Estimates from a network trained on simulations for real and hypothetical materials (not calculations):

According to ML-r2SCAN meta-GGA, the (101) surface of TbOs4B4 [P42/nmc] has an isotropic part of the surface stress tensor (positive for tension) of 1.6 N/m.